Estimated by a model fitted to DFT

At the surrogate HSE06 level, the Ga-Ti pair (Ga_N–Ti_Si) in beta-Si3N4 shows a binding energy (positive if they attract) (Fermi level at the valence band's top) of 1.65 eV.
At the surrogate HSE06 level, the Au-S pair (Au_C–S_C) in cubic diamond (C) shows a binding energy (positive if they attract) (Au_C(-1) + S_C(+2) → Au_C–S_C(+1)) of 4.19 eV.
At the ML-HSE06 level, the Ba-P pair (Ba_Al–P_Al) in 2H-AlN (remark: shallow levels aren't counted) shows a transition level above valence band (+3/+2) of 0.14 eV.
According to ML-predicted HSE06, the C-Hf pair (C_As–Hf_In) in CuAu-I ordered InGaAs2 (chemically ordered alloy) has a binding energy (positive if they attract) (between neutral defects) of 1 eV.
According to ML-HSE06, the Nb-Nb pair (Nb_Hf–Nb_Hf) in monoclinic HfO2 (space group P21/c) (remark: shallow levels aren't counted) has a transition level above valence band (-1/-2) of 4.8 eV.
At the estimated HSE06 level, the La-Li pair (La_Al–Li_Al) in corundum (Al2O3) shows a binding energy (positive if they attract) (La_Al(0) + Li_Al(-2) → La_Al–Li_Al(-2)) of 0.29 eV.
According to ML-estimated HSE06, the Mg-vacancy pair (Mg_Si–Va_Si) in α-quartz SiO2 (space group P3221) (remark: shallow levels aren't counted) has a transition level above valence band (-1/-2) of 3.7 eV.
At the ML-estimated HSE06 level, the Pd-Te pair (Pd_Si–Te_Si) in diamond cubic Si shows a binding energy (positive if they attract) (Pd_Si(0) + Te_Si(+1) → Pd_Si–Te_Si(+1)) of 1.34 eV.
According to ML-estimated HSE06, the F-Na pair (F_O–Na_i) in beta-Ga2O3 has a binding energy (positive if they attract) (between neutral defects) of -0.34 eV.
At the estimated r²SCAN level, vacancy-mediated Hf diffusion on the Mo sublattice in bcc Mo shows a migration barrier of 1.62 eV.
At the surrogate HSE06 level, the Na-Sr pair (Na_Zr–Sr_Zr) in monoclinic ZrO2 shows a binding energy (positive if they attract) (Fermi level at the conduction band's bottom) of -0.88 eV.
At the estimated HSE06 level, the Hf-Zn pair (Hf_Y–Zn_Y) in cubic Y2O3 (space group Ia-3) shows a binding energy (positive if they attract) (between neutral defects) of 4.62 eV.
According to ML-predicted HSE06, the P-Li pair (P_Ga–Li_i) in hexagonal GaN (remark: shallow levels aren't counted) has a transition level below conduction band (+3/+1) of 0.93 eV.
According to ML-estimated HSE06, a vacancy of Si next to interstitial Ni in 3C-SiC (space group F-43m) (remark: shallow levels aren't counted) has a transition level above valence band (0/-1) of 1.55 eV.
According to estimated HSE06, the Sn-Zn pair (Sn_Mg–Zn_Mg) in periclase (MgO) (remark: shallow levels aren't counted) has a transition level above valence band (-1/-2) of 6.42 eV.
At the ML-predicted HSE06 level, the Mg-Na pair (Mg_In–Na_i) in InGaZnO4 (space group P2/m) (chemically ordered alloy) shows a binding energy (positive if they attract) (between neutral defects) of 3.07 eV.
At the ML-estimated HSE06 level, the Al-Si pair (Al_Zn–Si_Se) in zinc blende ZnSe shows a binding energy (positive if they attract) (Al_Zn(+1) + Si_Se(-2) → Al_Zn–Si_Se(-1)) of 1.22 eV.
According to ML-estimated HSE06, the I-W pair (I_O–W_Ge) in rutile GeO2 (space group P42/mnm) has a binding energy (positive if they attract) (I_O(+1) + W_Ge(0) + e⁻ → I_O–W_Ge(0)) of 0.45 eV.
According to ML-predicted HSE06, the I-vacancy pair (I_O–Va_O) in hexagonal La2O3 (space group P-3m1) (remark: shallow levels aren't counted) has a transition level above valence band (-1/-3) of 5.03 eV.
According to surrogate r²SCAN, interstitial Cr diffusion in rhombohedral YOF (+3 charge state) has a migration barrier of 2.12 eV.
At the ML-HSE06 level, the C-Fe pair (C_P–Fe_i) in ZB InP shows a binding energy (positive if they attract) (C_P(-1) + Fe_i(+1) → C_P–Fe_i(0)) of 0.65 eV.
According to ML-HSE06, the As-Sr pair (As_B–Sr_B) in h-BN (space group P63/mmc) (remark: shallow levels aren't counted) has a transition level above valence band (+2/+1) of 0.78 eV.
According to ML-predicted r²SCAN, interstitial Mn diffusion in tetragonal SnO (+2 charge state) has a migration barrier of 0.65 eV.
According to ML-estimated HSE06, the Be-Cu pair (Be_Zr–Cu_Zr) in HfZrO4 (space group Pc) (chemically ordered alloy) (remark: shallow levels aren't counted) has a transition level below conduction band (+1/0) of 4.89 eV.